Approximate values from a learned model for possibly hypothetical materials.

Calculations on P and Sb on each other's sites in Zn6Ga13Sb8P9 in P1 (charge: 0) with ML-r²SCAN yield a ΔE for site exchange of a nearby atom pair of -0.12 eV.
Calculations on B and V on each other's sites in VB₂ in P6/mmm, No. 191 (charge: 0) with ML-r²SCAN yield a ΔE for site exchange of a nearby atom pair of 8.54 eV.
With ML-r²SCAN, we obtain for Ba and Hf on each other's sites in Ba2Hf5O9 in P4/mmm (charge: 0) a ΔE for site exchange of a nearby atom pair of 6.01 eV.
With ML-r²SCAN, we obtain for Sb and Nb on each other's sites in SbNbO4 in Pnna (charge: 0) a ΔE for site exchange of a nearby atom pair of 2.03 eV.
With ML-r²SCAN, we obtain for La and Ac on each other's sites in LaAcO₃ in Ibca, No. 73 (charge: 0) a ΔE for site exchange of a nearby atom pair of -0.25 eV.
Calculations on Nb and Fe on each other's sites in NbFeO₄ in I4₁md, No. 109 (charge: 0) with ML-r2SCAN+U yield a ΔE for site exchange of a nearby atom pair of 0.28 eV.
Calculations on Zr and V on each other's sites in cubic ZrV₂O₇ in Pa3̄, No. 205 (charge: 0) with ML-r²SCAN yield a ΔE for site exchange of a nearby atom pair of 2.76 eV.
Calculations on Ba and Sr on each other's sites in Ba₃SrSn₂ in Ibam, No. 72 (charge: 0) with ML-r²SCAN yield a ΔE for site exchange of a nearby atom pair of 0.02 eV.
Calculations on Fe and Ge on each other's sites in TiFe₆Ge₄ in R3̄m, No. 166 (charge: 0) with ML-r²SCAN yield a ΔE for site exchange of a nearby atom pair of 1.87 eV.
With ML-r²SCAN, we obtain for As and Cu on each other's sites in CuGaSi₂As₄ in I4̄, No. 82 (charge: 0) a ΔE for site exchange of a nearby atom pair of 2.38 eV.
With ML-r²SCAN, we obtain for Al and Zn on each other's sites in ZnScAlO₄ in P2/m, No. 10 (charge: 0) a ΔE for site exchange of a nearby atom pair of 0.13 eV.
Calculations on C and N on each other's sites in Ta₈CN₇ in Fm3̄m, No. 225 (charge: 0) with ML-r²SCAN yield a ΔE for site exchange of a nearby atom pair of -0.41 eV.
Calculations on Mo and Al on each other's sites in Mo3AlB3 in Cmcm (charge: 0) with ML-r²SCAN yield a ΔE for site exchange of a nearby atom pair of 1.97 eV.
With ML-r²SCAN, we obtain for Co and Si on each other's sites in HfCoSi in Pnma, No. 62 (charge: 0) a ΔE for site exchange of a nearby atom pair of 2.66 eV.
With ML-r²SCAN, we obtain for Rh and Ru on each other's sites in La₂RuRh₃Ge₄ in P4̄m2, No. 115 (charge: 0) a ΔE for site exchange of a nearby atom pair of -0.07 eV.
Calculations on Al and Si on each other's sites in GaAlSi2As2 in P3m1 (charge: 0) with ML-r²SCAN yield a ΔE for site exchange of a nearby atom pair of 0.50 eV.
Calculations on K and Nb on each other's sites in KNb₃O₈ in P2₁/c, No. 14 (charge: 0) with ML-r²SCAN yield a ΔE for site exchange of a nearby atom pair of 3.79 eV.
With ML-r2SCAN+rVV10, we obtain for La and C on each other's sites in La₄C₂S in R3̄m, No. 166 (charge: 0) a ΔE for site exchange of a nearby atom pair of 5.52 eV.
Calculations on Sr and Pd on each other's sites in SrPd₅ in P6/mmm, No. 191 (charge: 0) with ML-r²SCAN yield a ΔE for site exchange of a nearby atom pair of 2.94 eV.
With ML-r²SCAN, we obtain for La and Th on each other's sites in LaTh2CuAs4 in I-42d (charge: 0) a ΔE for site exchange of a nearby atom pair of 0.25 eV.
Calculations on Ge and Co on each other's sites in CoGe in Cmcm, No. 63 (charge: 0) with ML-r²SCAN yield a ΔE for site exchange of a nearby atom pair of 2.86 eV.
Calculations on La and Fe on each other's sites in LaFe₂Ga₃ in Cmcm, No. 63 (charge: 0) with ML-r²SCAN yield a ΔE for site exchange of a nearby atom pair of 3.22 eV.
Calculations on Mn and Zn on each other's sites in MnZn7Se8 in F-43m (charge: 0) with ML-r²SCAN yield a ΔE for site exchange of a nearby atom pair of 0.19 eV.
With ML-r2SCAN+rVV10, we obtain for Cd and Mg on each other's sites in MgCdAs₄ in F222, No. 22 (charge: 0) a ΔE for site exchange of a nearby atom pair of 0.04 eV.